Surrogate-model predictions

crystal, space group, system, functional, result
silicon, -, complex of an O interstitial defect and a Mn interstitial defect (Oᵢ–Mnᵢ), surrogate HSE06, "Eb ((Mnᵢ–Oᵢ)•• from Mnᵢ•• + Oᵢ×, isolated defects minus complex) 0.62 eV"
InGaZnO4, P2/m, "Re on In's site next to interstitial Co, an ordered alloy", ML-estimated HSE06, "Eb (Fermi energy at the conduction band edge, isolated defects minus complex) 0.51 eV"
rutile GeO2, P42/mnm, As on Ge's site next to Cu on Ge's site, surrogate HSE06, "Eb ((As_Ge–Cu_Ge)′ from As_Ge• + Cu_Ge′′, isolated defects minus complex) 1.14 eV"
gallium nitride, -, complex of Zn at the Ga position and Y at the Ga position (Zn_Ga–Y_Ga), ML-HSE06, "Eb (neutral defects, isolated defects minus complex) 0.12 eV"
ordered Hf₀.₅Zr₀.₅O₂, Pc, "complex of Ti at the Hf position and C at the Zr position (Ti_Hf–C_Zr), alloy with ordered site occupancy", surrogate HSE06, "Eb ((C_Zr–Ti_Hf)••• from C_Zr••• + Ti_Hf×, isolated defects minus complex) 0.63 eV"
gallium arsenide, -, complex of W at the Ga position and Hf at the Ga position (W_Ga–Hf_Ga), estimated HSE06, "Eb (neutral defects, isolated defects minus complex) 0.51 eV"
rutile titanium dioxide, P4₂/mnm, complex of Y at the Ti position and As at the Ti position (Y_Ti–As_Ti), surrogate HSE06, "Eb ((As_Ti–Y_Ti)• from As_Ti• + Y_Ti×, isolated defects minus complex) 0.23 eV"
hexagonal La2O3, P-3m1, Ga on La's site next to a vacancy of O, ML-predicted HSE06, "Eb (Fermi energy at mid-gap, isolated defects minus complex) 0.61 eV"